Estimated by a model fitted to DFT

1. CdGeAs₂ (110)/AlInAs₂ (100) [zincblende (110)] stack: ML-r2SCAN+rVV10 interface separation energy 1.58 J/m^2
2. HfSi₂ (010)/SrWO₄ (112) stack: ML-r2SCAN+rVV10 (remark: this method failed a lab check: work of separation) interface separation energy 1.58 J/m^2